Within ML-r²SCAN, the (001) surface of W₇Ge₃ (P4/nmm, No. 129) is found to have a surface energy of 0.65 J m⁻².